Surrogate-model predictions for real and hypothetical materials:

BaAs2O6 [Pbam] by ML-r²SCAN => direction-averaged phonon thermal conductivity of the isotopically pure crystal at 300 K from the Boltzmann transport equation with r2SCAN 6.6 W m-1 K-1
rhombohedral TiPb4Ge3O12 [R3m], T = 300 K by ML-r²SCAN => lattice thermal conductivity without isotope scattering 2.21 W m-1 K-1
trigonal ZnMg5Sb2As2 [P3m1], T = 300 K by ML-r²SCAN+rVV10 => lattice thermal conductivity without isotope scattering 1.17 W m-1 K-1
orthorhombic In2Ba5Se8 [Fmm2] by ML-r²SCAN+rVV10 => direction-averaged phonon thermal conductivity of the isotopically pure crystal at 300 K from the Boltzmann transport equation with r2SCAN 0.56 W m-1 K-1
Tl2CuVS4 [P212121], at 300 K by ML-r²SCAN+rVV10 => lattice thermal conductivity without isotope scattering 0.38 W m-1 K-1
monoclinic LaGeNbSe5 [P21], T = 300 K by ML-r²SCAN+rVV10 => lattice thermal conductivity without isotope scattering 1.54 W m-1 K-1
YGaV2O8 [I-4m2], at 300 K by ML-r²SCAN => lattice thermal conductivity without isotope scattering 3.02 W m-1 K-1
BaPbCr2O5 [P312], at 300 K by ML-r²SCAN+U => lattice thermal conductivity without isotope scattering 2.66 W m-1 K-1
Ca3Mg3Si4As6P2 [P21/m], at 300 K by ML-r²SCAN+rVV10 => lattice thermal conductivity without isotope scattering 3.19 W m-1 K-1
monoclinic AlAgTeS [Cc], T = 300 K by ML-r²SCAN+rVV10 => lattice thermal conductivity without isotope scattering 1.01 W m-1 K-1
Li2AlSi4AgS5 [P-1], at 300 K by ML-r²SCAN => lattice thermal conductivity without isotope scattering 1.92 W m-1 K-1
γ-BaP2O6, T = 300 K by ML-r²SCAN => lattice thermal conductivity without isotope scattering 1.28 W m-1 K-1
LaNbO4 [C2/c], at 300 K by ML-r²SCAN => lattice thermal conductivity without isotope scattering 2.76 W m-1 K-1
orthorhombic Sc12SiC10 [Pnma], temperature: 300 by ML-r²SCAN => direction-averaged phonon thermal conductivity of the isotopically pure crystal at 300 K from the Boltzmann transport equation with r2SCAN 5.5 W m-1 K-1
triclinic WCu2O4 [P-1], T = 300 K by ML-r²SCAN+U => lattice thermal conductivity without isotope scattering 1.16 W m-1 K-1
monoclinic Mn3Si3O10 [C2/c], T = 300 K by ML-r²SCAN+U => lattice thermal conductivity without isotope scattering 3.6 W m-1 K-1